A machine-learned model estimated all of the following values to approximate the stated functional; they are not calculations or measurements. Some random noise has been added.

With exchange and correlation described by ML-DFT (r2SCAN), the segregation energy (final minus initial energy as the dopant leaves the semiconductor interior for the best interface site) for phosphorus at a site normally held by Si at the LaGe/Si (110) interface (remark: an idealized interface) is -1.34 eV.
Applied to a substitutional selenium atom placed at the Y5Ge3-on-Si (111) interface (remark: an idealized interface), ML-DFT (r2SCAN) gives the segregation energy (final minus initial energy as the dopant leaves the semiconductor interior for the best interface site) as -3.67 eV.
What does ML-DFT (r2SCAN) give for the solute segregation energy (energy with the dopant at its preferred interface site less that with it in the semiconductor) of one boron atom in place of a host Si atom placed at the HfH2-on-Si (111) interface (remark: an idealized interface)? -0.5 eV.
Q: What is the ML-DFT (r2SCAN) segregation energy (dopant energy at the best interface site minus that inside the semiconductor) for arsenic on the Si sublattice at the boundary between Si (110) and a film of Rh2Si (remark: an idealized interface)? A: -1.1 eV.
Within the ML-DFT (r2SCAN) approximation, the segregation energy (minimum dopant energy over interface sites minus its energy within the semiconductor) for one zirconium atom in an interstitial position at the WGe2/Ge (111) interface (remark: an idealized interface) takes the value -2.47 eV.
The best-site segregation energy for the Co_i defect where Zn meets Si (100) (remark: an idealized interface), according to ML-DFT (r2SCAN), is -1.53 eV.
Next is one cobalt atom in an interstitial position at the Sc5Si3 (Mn5Si3 type)/Si (111) interface (remark: an idealized interface), where ML-DFT (r2SCAN) puts the segregation energy per dopant atom at -2.7 eV.
The dopant segregation energy (best interface site relative to the semiconductor interior, negative if the interface is preferred) obtained with ML-DFT (r2SCAN) for bismuth occupying one Ge site at the junction of ScGe and Ge (111) (remark: an idealized interface) is -0.8 eV.
Our ML-DFT (r2SCAN) estimate of the energy of segregation (dopant at the optimal interface site minus dopant in the semiconductor) for a single niobium interstitial at the interface of Sb on Si (110) (remark: an idealized interface) is -0.3 eV.
The interface segregation energy (referenced to the dopant inside the semiconductor, negative if the best interface site attracts it) that ML-DFT (r2SCAN) assigns to antimony on a host lattice site at the boundary between Si (111) and a film of Cu (fcc) (remark: an idealized interface) is -0.7 eV.
The interface segregation energy (lowest-energy interface site minus semiconductor bulk site) obtained with ML-DFT (r2SCAN) for carbon on the Si sublattice where HfRh3 (relaxed from COD 1537856) meets Si (111) (remark: an idealized interface) is -0.24 eV.
For the Bi_Ge substitutional defect at an interface site in the CaAg/Ge (100) stack (remark: an idealized interface), the segregation energy at the ML-DFT (r2SCAN) level of theory is -1.4 eV.
Going by ML-DFT (r2SCAN), the interfacial dopant segregation energy for an interface between Hf3Si2 (U3Si2 type) and Si (111) containing substitutional magnesium on the Si site (remark: an idealized interface) should be -2.66 eV.
Property: energy of segregation (dopant at the optimal interface site minus dopant in the semiconductor); system: sulfur substituting for Si at the interface between BaGe and Si (111) (remark: an idealized interface); ML-DFT (r2SCAN) value: -3.7 eV.
Evaluating the dopant segregation energy for CaGe2 (CaSi2 type) on Si (111) with substitutional arsenic at the interface (remark: an idealized interface) with ML-DFT (r2SCAN) gives -1.14 eV.
We report the ML-DFT (r2SCAN) minimum segregation energy (interface minus semiconductor interior, at the most favourable site) for an extra boron atom between lattice sites at the junction of Rh2Si and SiGe (100) (remark: an idealized interface) as about -3.4 eV.
The ML-DFT (r2SCAN) result for the interfacial segregation energy of a single phosphorus atom replacing Si at the plane of contact between YS and Si (111) (remark: an idealized interface) is -1.1 eV.
The ML-DFT (r2SCAN) prediction for the minimum segregation energy (interface minus semiconductor interior, at the most favourable site) of sulfur substituting for Ge at the interface of Pt2Ge on Ge (100) (remark: an idealized interface) is -1.83 eV.
